Neural-network predictions for materials that may not exist.

compound	theory	remark	work of adhesion (lesser of the work of separation and twice the metal surface energy) [J/m2]
Pt (001) on a ZrSi$_{2}$ (001) (C49 structure) substrate	ML-r²SCAN+rVV10	this method failed a lab check	4.73
Cd (0001) on a Mo$_{2}$N (100) (anti-anatase structure) substrate	ML-r²SCAN+rVV10	this method failed a lab check	0.92
TiN (001) on a MgGa$_{2}$O$_{4}$ (001) (spinel structure) substrate	ML-r²SCAN+rVV10	this method failed a lab check	1.21
Al$_{3}$Sc (111) on a MoSi-terminated Mo$_{5}$Si$_{3}$ (110) (W5Si3 structure) substrate	ML-r²SCAN+rVV10	this method failed a lab check	3.08
Al$_{3}$Sc (111) on a TiO2-terminated SrTiO$_{3}$ (001) (cubic perovskite structure) substrate	ML-r²SCAN+rVV10	this method failed a lab check	1.50
Ir (001) on a Sn-terminated Zr$_{2}$SnC (0001) (211 MAX structure) substrate	ML-r²SCAN+rVV10	this method failed a lab check	4.40
TiAl (101) on a Ta$_{2}$Si (101) (CuAl2 structure) substrate	ML-r²SCAN+rVV10	this method failed a lab check	3.96
W (110) on a Mg-terminated KMgF$_{3}$ (001) (cubic perovskite structure) substrate	ML-r²SCAN+rVV10	this method failed a lab check	0.58
NiAl(110) on Al2O3(0001) (corundum structure)	ML-r²SCAN+rVV10	this method failed a lab check	1.22
In (101) on a RuO$_{2}$ (100) (rutile structure) substrate	ML-r²SCAN+rVV10	this method failed a lab check	1.02
TiAl(101) on W-ended W2B(001) (CuAl2 structure)	ML-r²SCAN+rVV10	this method failed a lab check	4.11
NiAl(110) on BN(110) (zinc blende structure)	ML-r²SCAN+rVV10	this method failed a lab check	1.16
Ga (010) on a WO$_{2}$ (100) (tugarinovite structure) substrate	ML-r²SCAN+rVV10	this method failed a lab check	1.40
Cr (110) on a PbWO$_{4}$ (101) (scheelite structure) substrate	ML-r²SCAN+rVV10	this method failed a lab check	1.16
Pt(111) on Ta2C(01−12) (anti-CdI2 structure)	ML-r²SCAN+rVV10	this method failed a lab check	4.23
RuAl (110) on a V-terminated V$_{3}$Si (001) (A15 structure) substrate	ML-r²SCAN+rVV10	this method failed a lab check	4.51
Ga(010) on Ni2B(101) (CuAl2 structure)	ML-r²SCAN+rVV10	this method failed a lab check	2.67
W (110) on a CaCO$_{3}$ (10$\bar{1}$4) (calcite structure) substrate	ML-r²SCAN+rVV10	this method failed a lab check	0.87
Ni (111) on an AlF$_{3}$ (01$\bar{1}$2) (rhombohedral trifluoride structure) substrate	ML-r²SCAN+rVV10	this method failed a lab check	0.447
Mg (0001) on a PbWO$_{4}$ (101) (scheelite structure) substrate	ML-r²SCAN+rVV10	this method failed a lab check	0.55
Ba (110) on a Mg$_{2}$SiO$_{4}$ (100) (olivine structure) substrate	ML-r²SCAN+rVV10	this method failed a lab check	0.74
AgMg(110) on TaC(110) (rock salt structure)	ML-r²SCAN+rVV10	this method failed a lab check	2.16
K (110) on a HfGeO$_{4}$ (001) (scheelite structure) substrate	ML-r²SCAN+rVV10	this method failed a lab check	0.265
Rh(111) on PbO(001) (litharge structure)	ML-r²SCAN+rVV10	this method failed a lab check	1.15